Approximate values from a learned model for possibly hypothetical materials:

Formula	Space group	Case	Theory	E_vac − E_VBM [eV]
MnSrOF4	Pbcm, No. 57	(010) face, from the bulk band edges	ML-HSE06	7.9
TlNaRb2F6	Fm-3m, No. 225	(111) face, from the bulk band edges	ML-r²SCAN	6.6